formula  space group  functional  estimated energy gap [eV]
As₂BiSe₃Y₆  P4₂/mmc, tetragonal  ML-HSE  0.00
AlAsS₄  Cmcm, orthorhombic  ML-HSE  1.83
Ge₃S₅Se  P3̄, trigonal  ML-HSE  2.56
Al₁₀O₂₀PtSr₃  C2, monoclinic  ML-HSE  4.33
Ga₂InMoO₆  C2/c, monoclinic  ML-HSE  1.73
Ca₂NaO₄Sc  Cmmm, orthorhombic  ML-HSE  5.44
Al₆NbZr  P4/mmm, tetragonal  ML-HSE  0.00
Cd2AgAsSe  P63/mmc  ML-HSE  0.04
F₂InO₁₀Te₄Tl  P1̄, triclinic  ML-HSE  3.74
Rb2KSbF6  R3  ML-HSE  5.82
ordered In₀.₅Ga₀.₅SbSe  R3̄m, rhombohedral  ML-HSE  0.60
F₁₂KTl₂V₃  R3̄m, rhombohedral  ML-HSE  3.09
CaNi₃₀O₃₂Zn  P4/mmm, tetragonal  ML-HSE  4.31
CaPd₆Zn₅  Cmmm, orthorhombic  ML-HSE  0.00
Ge₇O₁₆Pb  Pmmm, orthorhombic  ML-HSE  2.63
B₂MgO₆Sr₂  C2/m, monoclinic  ML-GW (G₀W₀@r²SCAN)  7.96